Estimates from a network trained on simulations for known or invented materials.

ML-r2SCAN+U run on Cr3Mo2O12 (space group Cm) finished: bulk modulus B = 93 GPa
ML-HSE06 hybrid DFT run on ordered Sc0.5Al0.5N (space group Pmc21), iron replacing scandium (remark: further charges may be stable) finished: donor level (+/0) above Ev = 0.42 eV
ML-RPBE run on In2Ge(001) slab (space group I4/mmm) finished: ΔE_H (RPBE) = 0.51 eV
ML-r2SCAN+rVV10 run on NiAl(110) on LiTaO3(11−20) (remark: this method failed a lab check) finished: work of separation (WoS) = 1.28 J m-2